Estimates, from a fitted model

Columns: ML-estimated elastic stiffness c_33 [gigapascals]; ML-estimated bulk modulus [GPa]; ML-estimated shear modulus [GPa]; ML-estimated thermal conductivity [W/(cm K)]; ML-estimated enthalpy of formation [eV per atom]
hexagonal TiB<sub>1.47</sub>Pt<sub>0.5</sub> [P6/mmm]: 435 245 165 0.27 -1.0
MgP<sub>2</sub>: 86 51 24.9 0.072 -0.53
DyOs<sub>2</sub>B<sub>2</sub>C: 405 251 103 0.20 -0.44
Al0.1Ga1.9O3: 313 186 82 0.08 -2.3
AlCO<sub>3</sub>: 184 128 85 0.09 -2.4
ErNi₂Al₂C [I4/mmm]: 236 144 66 0.20 -0.59
K<sub>2</sub>RbSAuO<sub>6</sub>: 52 26.9 13.3 0.011 -1.6
YB<sub>2</sub>W<sub>2</sub>C: 425 233 138 0.23 -0.47
RbC<sub>3</sub>: 41.2 23.9 10.3 0.08 0.12
SrH<sub>2</sub>IrS<sub>4</sub>: 68 46.8 20.3 0.021 -0.8
Ag<sub>0.1176</sub>Cu<sub>1.8424</sub>S: 110 79 24.4 0.0074 -0.25
FePd2: 240 180 61 0.70 -0.15
F<sub>2</sub>: 11.0 4.01 3.52 0.023 -0.22
CaFe<sub>2</sub>F<sub>7</sub>: 117 65 30.4 0.026 -3.0
K7SbO6: 78 39.3 17.5 0.014 -1.7
Tm3Ti3B2Si [P-62m]: 178 105 71 0.068 -0.60
NaLiSeO<sub>4</sub>: 87 38.0 21.7 0.020 -1.6
NaCs<sub>3</sub>Cr<sub>2</sub>O<sub>8</sub>: 52 28.1 14.0 0.013 -2.1
Ti<sub>0.85</sub>Zr<sub>0.15</sub>B<sub>1.97</sub>: 446 247 252 1.0 -1.1
CsK<sub>3</sub>Cr<sub>2</sub>O<sub>8</sub>: 49.4 27.2 12.8 0.015 -2.1
K3TbTi2O7: 124 74 37.7 0.015 -3.0
SiSeS4: 32.6 12.1 8.2 0.024 -0.40
InAsS<sub>4</sub>: 38.6 20.7 11.8 0.021 -0.35
RbCr(CN)4: 48.2 22.8 11.8 0.022 -0.04